Neural-network predictions for known or invented materials:

According to ML-r2SCAN with HSE06's shift, non-crystalline Te0.58Ba0.42Ox (remark: a learned potential made the glass; this method failed a lab check) has an estimated Tauc gap of 3.81 eV.